Properties predicted by machine learning for known or invented materials:

Calculations on a-B₀.₄₆Si₀.₃₄Al₀.₂O₁.₆₇ with ML-r2SCAN+rVV10 (remark: a learned potential made the glass) yield a ρ of 2.12 g/cm^3.
Calculations on a-B₀.₆₃Al₀.₃₇O₁.₅ with ML-r2SCAN+rVV10 (remark: a learned potential made the glass) yield a ρ of 2.28 g/cm^3.
Calculations on a-Mg₃₀Sb₁₀Se₃₃Te₂₇ with ML-r2SCAN+rVV10 (remark: a learned potential made the glass) yield a ρ of 4.65 g/cm^3.
Calculations on amorphous Ge42Te39Se19 with ML-r2SCAN+rVV10 (remark: a learned potential made the glass) yield a ρ of 5.16 g/cm^3.
Calculations on amorphous In71Zn26Sn3 oxide with ML-r2SCAN+rVV10 (remark: a learned potential made the glass) yield a ρ of 6.64 g/cm^3.
With ML-r2SCAN+rVV10, we obtain for amorphous Al72P28 oxide (remark: a learned potential made the glass) a ρ of 2.85 g/cm^3.
With ML-r2SCAN, we obtain for B₁₂Fe₈₄Ta₄ metallic glass (remark: a learned potential made the glass) a ρ of 8.09 g/cm^3.
Calculations on a-Si₀.₆₉Hf₀.₃₁OxNy (N/(N+O) = 0.63) with ML-r2SCAN+rVV10 (remark: a learned potential made the glass) yield a ρ of 5.21 g/cm^3.
With ML-r2SCAN+rVV10, we obtain for amorphous Zn58In36Zr6 oxide (remark: a learned potential made the glass) a ρ of 6.14 g/cm^3.
Calculations on amorphous Ge59Pt41 oxide with ML-r2SCAN+rVV10 (remark: a learned potential made the glass) yield a ρ of 5.41 g/cm^3.
Calculations on a-Si₀.₈₅Y₀.₁₅OxNy (N/(N+O) = 0.73) with ML-r2SCAN+rVV10 (remark: a learned potential made the glass) yield a ρ of 3.34 g/cm^3.
Calculations on a-Hf₀.₄₉La₀.₂₅Ti₀.₁₄Ba₀.₁₂O₁.₇₅₅ with ML-r2SCAN+rVV10 (remark: a learned potential made the glass) yield a ρ of 7.22 g/cm^3.